# Machine-learning estimates for real and hypothetical materials (not simulated directly)

When amorphous Al50Si28Y22 oxynitride with 47% N is calculated with ML-r²SCAN with HSE06's shift (remark: a learned potential made the glass; this method failed a lab check), the estimated Tauc gap energy E$_T$ is 4.5 eV.
We ran ML-r²SCAN on Sr$_3$BiCuTi$_3$O$_{12}$ [R3c, no. 161] and found that its shear modulus μ is 84 GPa.
When ZrTeO [R3m, no. 160] is calculated with ML-r²SCAN+rVV10, the ħω_p is 1.3 eV.
When the neutral V$_\text{N}$ defect in Sr$_2$NiN$_2$ [I4/mmm, no. 139] (N-rich) is calculated with ML-r²SCAN, the energy of formation is 2.2 eV.
We ran ML-r²SCAN on Sc$_3$VSi$_{12}$ [P$\bar{6}$, no. 174] and found that its shear modulus μ is 77 GPa.
When CaGeO [P2$_1$/c, no. 14] is calculated with ML-HSE06, the estimated electronic band gap is 0.0 eV.
When Ba and Rh on each other's sites in Ba$_2$Sr$_4$V$_2$Pd$_3$Rh [Cm, no. 8] (charge: 0) is calculated with ML-r²SCAN, the close anti-site pair energy is 2.7 eV.
When RuO$_2$(110) (P4$_2$/mnm) with a Pd(100) (Fm$\bar{3}$m) overlayer, fit 2 is calculated with ML-r²SCAN+rVV10 (remark: this method failed a lab check), the work of separation W$_{sep}$ is 2.0 J/m².
When R-3c Ga2O3(10-11) on P21/c TaON(100), fit 2 is calculated with ML-r²SCAN+rVV10 with HSE06 band edges, the valence band discontinuity ΔE$_v$ (positive if higher in Ga$_2$O$_3$) is -1.4 eV.
When HfNi2Ga on ZnO(10-10) is calculated with ML-r²SCAN, the γ$_{int}$ is -1.1 J/m².
When Mn$_4$Co$_4$SnSi$_3$ [Pm, no. 6] is calculated with ML-r²SCAN, the ħω_p is 2.8 eV.
We ran ML-r²SCAN on Zr$_3$La$_4$C$_6$ [R$\bar{3}$m, no. 166] and found that its direction-averaged coefficient of linear thermal expansion (CLTE) at 300 K is 9 ×10⁻⁶ K⁻¹.